Calculated results with some random noise added

approximate r2SCAN gives Ag atom at an interstitial site carrying total charge +1 in polar orthorhombic HfO2 an energy barrier for diffusion (excluding formation) (along [0 0 1]) of 1.2 eV. approximate HSE06 predicts that interstitial Zr atoms in charge state 0 in BAs (zinc-blende) has a rate-limiting migration barrier (in all three dimensions) of 2.38 eV. approximate r2SCAN predicts that interstitial Mn atoms carrying total charge +2 in cubic BN (unpaired electrons: 1) (remark: If the spin changes on the way, to 3 unpaired electrons, the barrier in r2SCAN could be as low as 2.72 eV; If the spin changes on the way, to 3 unpaired electrons, the barrier in HSE06 could be as low as 2.59 eV) has a migration barrier (in all three dimensions) of 2.19 eV. approximate HSE06 gives S migration by the interstitial mechanism in AlAs in F-43m (zinc-blende, charge 0) a migration barrier (in all three dimensions) of 1.11 eV. approximate HSE06 predicts that the -1 state of substitutional Al on the Zn sublattice diffusing with a Zn vacancy in zinc-blende ZnSe has a hopping barrier for long-range diffusion (in all three dimensions) of 1.01 eV. approximate r2SCAN predicts that interstitially diffusing La with charge +3 in Cu2O in Pn-3m (cuprite) (remark: The lowest form's or the saddle's largest moves, in the smaller cell and then in HSE06, add up to over 0.8 Å, so HSE06's value is less sure) has a long-range migration barrier (in all three dimensions) of 0.23 eV. approximate r2SCAN predicts that vacancy-mediated Ru_Ti (V_Ti partner) in TiC (rock-salt) (remark: The search reached its limit of time before it had tried every likely hop, so a lower path is likelier than usual; The C atoms round a vacancy of Ti can bond to each other in many ways, of which a search meets only some) has an activation energy for migration (in all three dimensions) of 5.28 eV. approximate r2SCAN gives vacancy-mediated Au_Ti (V_Ti partner) in hcp Ti a kinetic barrier to long-range diffusion (within the (0 0 1) plane) of 1.29 eV. approximate r2SCAN predicts that vacancy-mediated F_O (V_O partner) in charge state +3 in TiO2 in I41/amd (anatase) (remark: The guest and the vacancy have formal charges of one sign, so they may repel, and be kept together only by the definition; The lowest form's or the saddle's largest moves, in the smaller cell and then in HSE06, add up to over 0.8 Å, so HSE06's value is less sure) has a hopping barrier for long-range diffusion (in all three dimensions) of 1.68 eV. approximate r2SCAN gives interstitial W atoms [+6] in rhombohedral YOF (remark: r2SCAN's barrier changed by -1.82 eV from the smaller supercell to the larger, so it may not be converged in the cell's size; In r2SCAN another form that isn't compact lies up to 0.2 eV below the one that the barrier counts from; In r2SCAN the search met a form with two or more host atoms on other elements' sites, 4.0 eV under the path's top; The r2SCAN search in 96 sites also met a path whose top is at only about 1.3 eV; The lowest form's or the saddle's largest moves, in the smaller cell and then in HSE06, add up to over 0.8 Å, so HSE06's value is less sure) an activation energy for migration (within the (0 0 1) plane) of 1.59 eV. approximate r2SCAN predicts that mobile interstitial Cu, q = +2 in Al2O3 (corundum, unpaired electrons: 1) has an energy barrier for diffusion (excluding formation) (in all three dimensions) of 2.25 eV. approximate HSE06 predicts that La_int with charge +3 in MoS2 in P63/mmc (bulk 2H) (remark: r2SCAN's barrier changed by -0.38 eV from the smaller supercell to the larger, so it may not be converged in the cell's size) has a kinetic barrier to long-range diffusion (within the (0 0 1) plane) of 1.41 eV. approximate r2SCAN gives interstitial Fe diffusion in HfZrO4 in Pc (ordered ferroelectric, charge 0, unpaired electrons: 2) a long-range migration barrier (along [1 0 0]) of 1.48 eV. approximate r2SCAN predicts that La_In–V_In pair in charge state -3 in bixbyite In2O3 has a migration energy (in all three dimensions) of 2.02 eV. approximate HSE06 predicts that migration of interstitial In in ZrO2 in P21/c (monoclinic, charge +1) has an energy barrier for diffusion (excluding formation) (within the (1 0 0) plane) of 2 eV. approximate r2SCAN predicts that mobile interstitial Ca, q = +2 in zinc-blende CdTe has a long-range migration barrier (in all three dimensions) of 1.36 eV.